Estimated by a model fitted to DFT

C(0001) [P6₃/mmc] on top of Hf₅Te₄(110) [I4/m] / ML-estimated r²SCAN+rVV10 / work of separation: 0.4 J/m²
AuSn₄(010) [Ccce] on top of LaRh₂(111) [Fd-3m] / ML-estimated r²SCAN+rVV10 / work of separation: 2.8 J/m²
Ir₂Si(001) [Pnma] on top of MoN(10-11) [P6₃mc] / ML-estimated r²SCAN+rVV10 / work of separation: 3.4 J/m²
Cmcm ZrSi(111) on P4mm PbTiO3(210) / ML-estimated r²SCAN+rVV10 (remark: this method failed a lab check: work of separation) / work of separation: 1.6 J/m²
MnAl(001) [P4/mmm] on top of BN(110) [F-43m] / ML-estimated r²SCAN+rVV10 (remark: this method failed a lab check: work of separation) / work of separation: 2.2 J/m²
Ru(0001) [P6₃/mmc] on top of Pd(100) [Fm-3m] / ML-estimated r²SCAN+rVV10 / work of separation: 4.5 J/m²
I4/mcm TiSb2(101) on Fm-3m KBr(110) / ML-estimated r²SCAN+rVV10 (remark: this method failed a lab check: work of separation) / work of separation: 0.5 J/m²
Hf(10-11) [P6₃/mmc] on top of Pt₂Si(100) [I4/mmm] / ML-estimated r²SCAN+rVV10 / work of separation: 4.6 J/m²
LaSb(100) [Fm-3m] on top of PdCu₃(100) [Pm-3m] / ML-estimated r²SCAN+rVV10 / work of separation: 2.1 J/m²
CuInSe₂(101) [I-42d] on top of LiI(110) [Fm-3m] / ML-estimated r²SCAN+rVV10 / work of separation: 0.3 J/m²
YSF(0001) [P6₃/mmc] on top of CaSe(100) [Fm-3m] / ML-estimated r²SCAN+rVV10 / work of separation: 0.9 J/m²
FeRh(110) [Pm-3m] on top of Cu₃VS₄(110) [P-43m] / ML-estimated r²SCAN+rVV10 (remark: this method failed a lab check: work of separation) / work of separation: 1.7 J/m²
Pt(110) [Fm-3m] on top of SnS(100) [Pnma] / ML-estimated r²SCAN+rVV10 (remark: this method failed a lab check: work of separation) / work of separation: 2.3 J/m²
La(111)–rock salt-type BaO(110) interface / ML-estimated r²SCAN+rVV10 (remark: this method failed a lab check: a work of adhesion's change between two substrates) / work of separation: 1.5 J/m²
Bi₄Se₃(0001) [R-3m] on top of Ga(001) [Cmce] / ML-estimated r²SCAN+rVV10 / work of separation: 0.7 J/m²
LaScO₃(001) [Pnma] on top of Ba₃Nb₂O₈(01-12) [R-3m] / ML-estimated r²SCAN+rVV10 / work of separation: 1.4 J/m²
In(001) [I4/mmm] on top of Y₂GeO₅(10-1) [C2/c] / ML-estimated r²SCAN+rVV10 (remark: this method failed a lab check: work of separation) / work of separation: 0.5 J/m²
TiGa₃(101) [I4/mmm] on top of Pb(110) [Fm-3m] / ML-estimated r²SCAN+rVV10 / work of separation: 1.6 J/m²
MgCl₂(0001) [P-3m1] on top of TaBO₄(100) [I4₁/amd] / ML-estimated r²SCAN+rVV10 / work of separation: 0.3 J/m²
La(111)–fluorite-type NiSi₂(111) interface / ML-estimated r²SCAN+rVV10 (remark: this method has passed no lab check, and failed one on pairs that react) / work of separation: 2.8 J/m²
Fm-3m YH2(111) on Fd-3m YRh2(100) / ML-estimated r²SCAN+rVV10 / work of separation: 2.3 J/m²
P4132 Ta3Al2C(100) on Cmcm ZrSi2(010) / ML-estimated r²SCAN+rVV10 / work of separation: 3.9 J/m²
MgAu(111) [Pm-3m] on top of Ca(111) [Fm-3m] / ML-estimated r²SCAN+rVV10 / work of separation: 2.2 J/m²
Ti(0001) on BeAl2O4(101) (olivine structure) / ML-estimated r²SCAN+rVV10 (remark: this method failed a lab check: a work of adhesion's change between two substrates) / work of separation: 2.6 J/m²